Estimates for ideal, clean interfaces

Crystal, Functional, Remark, Result
IrO2 (110)/CaBr2 (100), ML-predicted r²SCAN+rVV10, this method failed a lab check: work of separation, work of interfacial separation 1.24 J/m²
BaI2 (001)/CaPtO3 (001), ML-predicted r²SCAN+rVV10, -, work of interfacial separation 0.79 J/m²
Pnma Co2Si(101) on R-3m RbSmO2(10-11), ML-predicted r²SCAN+rVV10, this method failed a lab check: work of separation, work of interfacial separation 0.98 J/m²
P-6m2 WC(10-11) on Pnnm FeSe2(001), ML-predicted r²SCAN+rVV10, this method failed a lab check: work of separation, work of interfacial separation 2.87 J/m²
HfN (100)/CaO2 (001), ML-predicted r²SCAN+rVV10, this method failed a lab check: work of separation, work of interfacial separation 5.63 J/m²
Fm-3m TiN(100) on Cmce Ba2PdF6(100), ML-predicted r²SCAN+rVV10, this method failed a lab check: work of separation, work of interfacial separation 1.49 J/m²
Pm-3m LaZn(110) on P-6m2 MoC(10-10), ML-predicted r²SCAN+rVV10, -, work of interfacial separation 3.45 J/m²
Bi2Se3 (0001)/RbLaO2 (0001), ML-predicted r²SCAN+rVV10, -, work of interfacial separation 0.33 J/m²
VNi3 (101)/NbSi2 (10-11), ML-predicted r²SCAN+rVV10, -, work of interfacial separation 5.05 J/m²
HoHg (110)/Pd7Se4 (100), ML-predicted r²SCAN+rVV10, -, work of interfacial separation 2.97 J/m²
Cu15Si4 (110)/V3Sb (110), ML-predicted r²SCAN+rVV10, -, work of interfacial separation 4.62 J/m²
PdHg (101)/Si2N2O (010), ML-predicted r²SCAN+rVV10, this method failed a lab check: work of separation, work of interfacial separation 1.26 J/m²
P-3m1 CaMg2N2(0001) on Cccm SrGa2Te4(010), ML-predicted r²SCAN+rVV10, -, work of interfacial separation 0.62 J/m²
P-3m1 CaI2(0001) on R-3m KErS2(0001), ML-predicted r²SCAN+rVV10, -, work of interfacial separation 0.15 J/m²
ScAl3 (110)/ScPt3 (110), ML-predicted r²SCAN+rVV10, -, work of interfacial separation 5.74 J/m²
Ag (111)/Nb (100), ML-predicted r²SCAN+rVV10, -, work of interfacial separation 2.65 J/m²
Ga (010) on top of litharge-type SnO (001), ML-predicted r²SCAN+rVV10, this method failed a lab check: a work of adhesion's change between two substrates, work of separation (WoS) 0.4 J/m²
YAg (111)/PtSn2 (110), ML-predicted r²SCAN+rVV10, -, work of interfacial separation 2.17 J/m²
CuAu (001)/ScPt3 (100), ML-predicted r²SCAN+rVV10, -, work of interfacial separation 4.64 J/m²
P-3m1 Ag2F(01-11) on Pca21 PtGeSe(010), ML-predicted r²SCAN+rVV10, this method failed a lab check: work of separation, work of interfacial separation 1.02 J/m²
Os (0001)/KMgH3 (110), ML-predicted r²SCAN+rVV10, this method failed a lab check: work of separation, work of interfacial separation 1.72 J/m²
P213 CoSi(110) on I41/amd ZrSiO4(100), ML-predicted r²SCAN+rVV10, this method failed a lab check: work of separation, work of interfacial separation 0.97 J/m²
SnO2 (100)/Ca3WO6 (10-1), ML-predicted r²SCAN+rVV10, -, work of interfacial separation 2.39 J/m²
TaSi2 (10-10)/Si (111), ML-predicted r²SCAN+rVV10, this method failed a lab check: work of separation, work of interfacial separation 3.04 J/m²
VB2 (10-11)/PtSn (10-10), ML-predicted r²SCAN+rVV10, -, work of interfacial separation 1.58 J/m²
Re (0001)/PaIr3 (100), ML-predicted r²SCAN+rVV10, -, work of interfacial separation 5.04 J/m²
P42/n Zr3Ge(100) on Pm-3m KNiF3(100), ML-predicted r²SCAN+rVV10, this method failed a lab check: work of separation, work of interfacial separation 1.44 J/m²
Fm-3m Al(110) on Pm-3m CoGa(110), ML-predicted r²SCAN+rVV10, -, work of interfacial separation 3.23 J/m²
Cmcm CrB(111) on P4/nmm BiOI(001), ML-predicted r²SCAN+rVV10, this method failed a lab check: work of separation, work of interfacial separation 0.45 J/m²
P4/mmm Ba2Nb5O9(001) on Pnma LaYO3(100), ML-predicted r²SCAN+rVV10, this method failed a lab check: work of separation, work of interfacial separation 1.21 J/m²
Fm-3m Ag(111) on I41/amd Mo2N(001), ML-predicted r²SCAN+rVV10, -, work of interfacial separation 2.25 J/m²
Mg (10-11)/Ag (100), ML-predicted r²SCAN+rVV10, -, work of interfacial separation 1.99 J/m²